Surrogate-model predictions

Calculations on divanadium carbide (111) with an yttrium(0001) overlayer with surrogate r2SCAN+rVV10 (remark: this method has passed no lab check, and failed one on pairs that react) yield a work of separation (WoS) of 3.32 J m⁻².
With surrogate r2SCAN+rVV10, we obtain for Cmcm ScGe(010) on Pm-3m FeCo(110) a work of interfacial separation of 2.84 J m⁻².
With surrogate r2SCAN+rVV10, we obtain for Fm-3m Yb(110) on Cmcm Ta3N5(001) (remark: this method failed a lab check: work of separation) a work of interfacial separation of 2.58 J m⁻².
With surrogate r2SCAN+rVV10, we obtain for cubic perovskite potassium tantalate (110) on a rhombohedral RbNdSe2(10-11) substrate a work of interfacial separation of 0.6 J m⁻².
With surrogate r2SCAN+rVV10, we obtain for Im-3m Na(100) on C2/m Y2Si2O7(110) (remark: this method failed a lab check: work of separation) a work of interfacial separation of 0.5 J m⁻².
Calculations on β-DyH2(110) on a rosiaite-type lead metaantimonate (10-11) substrate with surrogate r2SCAN+rVV10 (remark: this method failed a lab check: work of separation) yield a work of interfacial separation of 2.49 J m⁻².
Calculations on orthorhombic SrSn(010) on a rhombohedral calcium hexafluoroplatinate (11-20) substrate with surrogate r2SCAN+rVV10 (remark: this method failed a lab check: work of separation) yield a work of interfacial separation of 3.11 J m⁻².
Calculations on tetragonal pentamolybdenum trisilicide (100) on an orthorhombic beryllium silicon nitride (010) substrate with surrogate r2SCAN+rVV10 (remark: this method failed a lab check: work of separation) yield a work of interfacial separation of 2.63 J m⁻².